# Learned estimates of DFT results for real and hypothetical materials (not simulated directly)

Q: What does ML-r²SCAN+rVV10 give for the (110) surface of WBiSrKO₆ [P4₂/nnm, #134]?
A: The ionization energy is 5.19 eV.

Q: What does ML-r2SCAN give for Ta₈MgHf₈Lu₂Ba₆O₄₆ [P-1, #2]?
A: The energy of formation is -3.48 eV/atom.

Q: What does an ML model of a dielectric-dependent hybrid + spin-orbit coupling give for the interface of Sr₀.₅Pb₀.₅TiS₃ with lanthanum aluminate grown on BaTiO₃(001) (remark: this method failed a lab check)?
A: The electron barrier from the first layer into the second is 1.83 eV.

Task: estimate the ML-r²SCAN+rVV10 result for a film of AuSn(0001) on lanthanum disilicate (011) (remark: this method failed a lab check).
Answer: work of separation 0.80 J/m²

Q: What does ML-r²SCAN+rVV10 with HSE06 band edges give for the Ca₂ZnN₂(001)/silicon(110) heterointerface, fit 4?
A: The valence offset (film less substrate) is 0.17 eV.

Task: estimate the ML-r2SCAN result for PaNaO₃ [R3c, #161].
Answer: mean linear thermal expansion at 300 K 11.0 ppm/K

Q: What does ML-r2SCAN give for Bi2TiO5 [Cmc21]?
A: The estimated band gap is 3.14 eV.

Q: What does ML-r²SCAN with HSE06 band edges give for the Sr self-interstitial in Pb₃Ti₁₀Sr₂O₂₅ [I4/mmm, #139] (under the most favorable growth conditions for the defect) (remark: further charges may be stable)?
A: The formation energy with Fermi level in mid gap is 2.43 eV.

Task: estimate the ML-r2SCAN result for zinc oxide (0001) contacted by CuZn.
Answer: interface energy 1.06 J/m²

Task: estimate the ML-r2SCAN result for amorphous Al₀.₅₃B₀.₃₇Mg₀.₁O₁.₄₅ (remark: a learned potential made the glass).
Answer: static dielectric constant 6.69

Q: What does ML-r²SCAN+rVV10 with HSE06 band edges give for neodymium antimonide (100) on a lutetium oxide (110) substrate (remark: this method failed a lab check; 4f levels left out)?
A: The electron barrier is 1.94 eV.

Task: estimate the ML-r2SCAN result for Sn₂Y₃LaC₂N₄O₈ [P-1, #2].
Answer: static permittivity 14.2

Task: estimate the ML-r2SCAN result for amorphous silicon tantalum aluminum oxynitride (Ta/(Si+Ta+Al) = 0.18, Al/(Si+Ta+Al) = 0.06, N/(N+O) = 0.34) (remark: a learned potential made the glass).
Answer: formation energy -2.18 eV/atom

Q: What does ML-r2SCAN give for Sr7Ca2Al3O12F3 [P1]?
A: The mean electron mass is 0.46 m_e.

Task: estimate the ML-r2SCAN result for InTiY₂N [P4/mmm, #123].
Answer: shear modulus 70 GPa

Q: What does ML-HSE06 give for P2GeSe4Te2 [C2/m]?
A: The estimated band gap is 0.83 eV.

Q: What does ML-r²SCAN, quasi-harmonic to first order give for CoZrSi₃ [Cmmm, #65]?
A: The mean linear thermal expansion at 300 K by r2SCAN is 7.7 10⁻⁶/K.

Task: estimate the ML-r²SCAN+rVV10 with HSE06 band edges result for Te on Se's site in Y2TeSe2 [R-3m] (in the growth that favours it most) (remark: further charges may be stable).
Answer: formation energy with Fermi level in mid gap 0.11 eV

Task: estimate the ML-r²SCAN+rVV10 result for Ga₄In₂CaTe₁₀ [C2/m, #12].
Answer: mean electron mass 0.36 m_e

Q: What does ML-r2SCAN give for Ni₂PO₅H [P2₁/c, #14] (at 300 kelvin)?
A: The isotopically pure lattice thermal conductivity is 5.9 W/(m K).

Task: estimate the ML-HSE06 result for S-site Se in GaAuS₂ [Cc, #9] (remark: further charges may be stable).
Answer: transition level above valence band (0/-1) 2.19 eV

Q: What does ML-r2SCAN give for the (110) surface of AuRh [P4/mmm]?
A: The surface energy is 1.46 J/m2.

Task: estimate the ML-r2SCAN result for a dilute Sc solute in Hf [P63/mmc].
Answer: heat of solution from its element 0.02 eV

Task: estimate the ML-r2SCAN result for Ni₃Co₅Sb₂Se₂₀ [I4/mmm, #139].
Answer: shear modulus 37.6 GPa